None of the values below was calculated or measured; each is a machine-learned estimate of what the named method would yield. Some random noise has been added.

When the Pt3Si/Ge(001) heterointerface hosting Al occupying one Ge site (remark: an idealized interface) is treated with surrogate r²SCAN, the segregation energy (negative when the best interface site is more stable than a site inside the semiconductor) is -0.9 eV.
Within the surrogate r²SCAN approximation, the best-site segregation energy for the Ti interstitial located at the Ge(001)/NbB2 boundary (remark: an idealized interface) takes the value about -2.9 eV.
Method: surrogate r²SCAN; property: segregation energy per atom (most stable interface position minus a position inside the semiconductor); structure: interstitial Nb in the interfacial region of TaMoN/Si(001) (remark: an idealized interface); value: about -2.89 eV.
The short answer is that the surrogate r²SCAN segregation energy per atom (most stable interface position minus a position inside the semiconductor) for Sc at an interstitial site at the HfIr3/Si(001) interface (remark: an idealized interface) is about -3.7 eV.
Surrogate r²SCAN puts the energy of segregation (dopant at the optimal interface site minus dopant in the semiconductor) for Te at a site normally held by Si at the interface of Hf5Ge3 (Mn5Si3 type) on Si(111) (remark: an idealized interface) at -1.76 eV.
The short answer is that the surrogate r²SCAN segregation energy (negative when the best interface site is more stable than a site inside the semiconductor) for the S interstitial at the Al/Si(110) interface (remark: an idealized interface) is about -4.0 eV.
Surrogate r²SCAN predicts the segregation energy per dopant atom for a single H interstitial at the interface of Si(111) with an overlayer of Lu3Si5 (remark: an idealized interface) to be -1.5 eV.
System: the Al-on-Si substitution in the interfacial region of ScNi2Ga (relaxed from COD 1523490)/Si(110) (remark: an idealized interface); functional: surrogate r²SCAN; bulk-to-interface transfer energy (dopant energy at the best interface site minus that in the semiconductor): about -1.38 eV.
Entry for Zr at an interstitial site at the junction of TaNi2Ga and Si(110) (remark: an idealized interface): surrogate r²SCAN segregation energy (minimum dopant energy over interface sites minus its energy within the semiconductor) = -2.67 eV.
For the solute segregation energy (energy with the dopant at its preferred interface site less that with it in the semiconductor) of an extra Pd atom between lattice sites placed at the Li-on-Si(111) interface (remark: an idealized interface), surrogate r²SCAN yields about -1.7 eV.
Question: For substitutional Ga on the Si site in the interfacial region of Zn/Si(111) (remark: an idealized interface), what is the interfacial segregation energy (energy at the preferred interface site, taking the semiconductor interior as zero) in surrogate r²SCAN? Answer: about -0.5 eV.
The surrogate r²SCAN prediction for the segregation energy (dopant energy at the best interface site minus that inside the semiconductor) of the Te_Ge substitutional defect at the plane of contact between ZrGe2 and Ge(111) (remark: an idealized interface) is -2.7 eV.
Surrogate r²SCAN | S substituting for Si at the plane of contact between Be (hcp) and SiGe(001) (remark: an idealized interface) | interfacial segregation energy (energy at the preferred interface site, taking the semiconductor interior as zero) | -2.2 eV
Applied to Sb occupying one Ge site at the buried interface of Co-covered Ge(110) (remark: an idealized interface), surrogate r²SCAN gives the dopant segregation energy as -1.4 eV.
The surrogate r²SCAN value of the interfacial segregation energy for an interface between RhSi and Si(110) containing interstitial F (remark: an idealized interface) is -1.40 eV.
